Estimates, from a fitted model

For each compound: ML-estimated band gap [eV]; ML-estimated static dielectric constant; ML-estimated rigidity modulus [GPa]
Na0.1Cu0.9Pb2H4O4Cl2, 2.70, 10.8, 14.0
SrReH9 (P6_3/mmc, #194), 3.72, 8.6, 18.4
Cs2Zn3Ge2S8, 3.46, 7.9, 14.7
BaGaFe3O7, 2.26, 14.3, 46.0
Ga0.78Sb1.22Te0.15, 0.61, 20.9, 26.7
Li2Nb4Se4S19, 1.56, 8.9, 14.6
I-42d KP(NaO2)2, 6.12, 7.2, 25.1
RbCs2CeCl6, 3.55, 6.3, 8.0